Machine-learning estimates, not calculations

2H-MoS2 (P63/mmc), Mg_Mo-N_S associate; estimated DFT-HSE06 (remark: shallow levels aren't counted); acceptor ionization energy (0/−1) 0.17 eV
GaN, As_Ga-Fe_i associate; estimated DFT-HSE06; association energy ((As_Ga–Fe_i)^{+3} formed from As_Ga^{+2} + Fe_i^{+1}, energy cost of separating the pair) -0.96 eV
anatase TiO2, titanium-vacancy-assisted migration of titanium-site tantalum, triply negative; surrogate DFT-HSE06; migration barrier 2.87 eV
fluorite-type CaF2, niobium diffusing interstitially, doubly positive; ML-DFT-r2SCAN; migration barrier 2.53 eV
4H-SiC (P63mc), S_C-Sb_Si associate; ML-predicted DFT-HSE06 (remark: shallow levels aren't counted); (+1/0) charge transition level above the VBM 3.12 eV
monoclinic HfO2 (P21/c), As_O-Li_Hf associate; ML-predicted DFT-HSE06; association energy (Fermi energy at mid-gap, energy cost of separating the pair) 2.03 eV
HfZrO4 (Pc), Ta_Hf-W_Zr associate, atomically ordered alloy; ML-DFT-HSE06; association energy ((Ta_Hf–W_Zr)^{-4} formed from Ta_Hf^{-1} + W_Zr^{-3}, energy cost of separating the pair) 0.32 eV
ZnTe, bromine diffusing interstitially, singly positive; ML-DFT-HSE06; migration barrier 0.65 eV
Ge, Cr_i-Li_i associate; ML-DFT-HSE06 (remark: shallow levels aren't counted); (+2/+1) charge transition level above the VBM 0.33 eV
InGaZnO4 (P2/m), La_Ga-Y_Zn associate, atomically ordered alloy; ML-estimated DFT-HSE06 (remark: shallow levels aren't counted); (+2/+1) charge transition level above the VBM 0.06 eV
AlN, Sr_Al-W_Al associate; ML-estimated DFT-HSE06; association energy ((Sr_Al–W_Al)^{0} formed from Sr_Al^{-1} + W_Al^{+1}, energy cost of separating the pair) 0.75 eV
alpha-quartz SiO2, Be_Si-H_i associate; ML-DFT-HSE06 (remark: shallow levels aren't counted); (+1/0) charge transition level above the VBM 0.83 eV
GaAs, Lu_Ga-Lu_Ga associate; surrogate DFT-HSE06; association energy ((Lu_Ga–Lu_Ga)^{0} formed from Lu_Ga^{0} + Lu_Ga^{0}, energy cost of separating the pair) -0.06 eV
bixbyite Y2O3, bismuth diffusing interstitially, singly positive; ML-predicted DFT-r2SCAN; migration barrier 1.14 eV
c-BN, O_N-Sn_B associate; ML-DFT-HSE06; association energy (neutral pair from neutral constituents, energy cost of separating the pair) 3.64 eV
InP, Fe_In-P_In associate; ML-DFT-HSE06 (remark: shallow levels aren't counted); acceptor ionization energy (0/−1) 1.32 eV
wurtzite BeO (P63mc), Cl_O-S_O associate; estimated DFT-HSE06; association energy (neutral pair from neutral constituents, energy cost of separating the pair) 0.63 eV
monoclinic ZrO2, boron diffusing interstitially, singly negative; ML-DFT-r2SCAN; migration barrier 1.72 eV
β-Si3N4, Re_Si-Zr_Si associate; surrogate DFT-HSE06; association energy (Fermi energy at mid-gap, energy cost of separating the pair) 0.41 eV
Cu2O (Pn-3m), Nb on Cu's site next to Si on Cu's site; ML-estimated DFT-HSE06 (remark: shallow levels aren't counted); (+3/+2) charge transition level above the VBM 0.36 eV
AlAs, Ta_Al-Ni_i associate; ML-estimated DFT-HSE06 (remark: shallow levels aren't counted); (+2/+1) charge transition level above the VBM 0.84 eV
rhombohedral LaAlO3, cobalt diffusing interstitially, doubly positive; ML-DFT-r2SCAN; migration barrier 1.47 eV
Si, Au_Si-Sn_Si associate; ML-predicted DFT-HSE06 (remark: shallow levels aren't counted); (+1/0) charge transition level above the VBM 0.26 eV
zinc-blende BAs, bromine diffusing interstitially, singly negative; surrogate DFT-r2SCAN; migration barrier 1.43 eV